## Ra₃NiSc₂(101̄0) slab in #194
ML-r2SCAN results
vacuum work function: 2.37 eV

## amorphous Ge31Sb15Se54
ML-r2SCAN+rVV10 results
remark: a learned potential made the glass
energy of formation ΔEf: -0.14 eV atom⁻¹

## bismuth (0001)/yttrium fluoride (001) (β-YF3 type) interface
ML-r2SCAN+rVV10 with HSE06 band edges results
φBn: 4.44 eV

## AuOSe in #12
ML-r2SCAN+rVV10 results
ħω_p: 1.89 eV

## amorphous SiO₂/HfO₂ gate stack with 50% Mg–50% Ti oxide dipole layer
ML-r2SCAN results
remark: a learned potential made the glass; this method failed a lab check; the HfO2 is largely crystalline
ΔVT: -0.180 V

## 1L gallium telluride contacted by vanadium diselenide
ML-r2SCAN+rVV10 with HSE06 band edges results
remark: this method failed a lab check
φBn: 1.41 eV

## PdAg₂CuMg₂F₁₀ in #14, at 300 K
ML-r2SCAN results
isotopically pure κph: 1.60 W m⁻¹ K⁻¹

## Hf₃Ru₃GeSn₂(101̄0) slab in #189
ML-r2SCAN results
surface formation energy: 1.82 J m⁻²

## CrMgO₂(0001) slab in #166, from the bulk band edges
ML-r2SCAN+U results
VBM depth below vacuum: 3.73 eV

## Ga₉Y₂Mg in #123
ML-r2SCAN results
ħω_p: 6.48 eV

## silicon (001)/triiron silicide interface, with Ge segregated at the interface
ML-r2SCAN with HSE06 band edges results
remark: this method failed a lab check
φBn: 0.49 eV

## Mg3Cu2Zn in P4/mmm
ML-r2SCAN results
bulk modulus B0: 69 GPa

## 1L WSSe (S side down) contacted by palladium ditelluride
ML-r2SCAN+rVV10 with HSE06 band edges results
remark: this method failed a lab check
φBn: 0.77 eV

## Al₃In₂Sc₂MnO₁₂ in #187
ML-r2SCAN results
enthalpy of formation: -2.88 eV atom⁻¹

## a-Sn₀.₂₄H₀.₇₆ (mass density 2.154 g cm⁻³)
ML-r2SCAN+rVV10 results
remark: a learned potential made the glass
Young's modulus (Y): 69 GPa

## Sn₂SbTe in #123
ML-r2SCAN results
mean linear CTE at 300 K: 17.8 ppm/K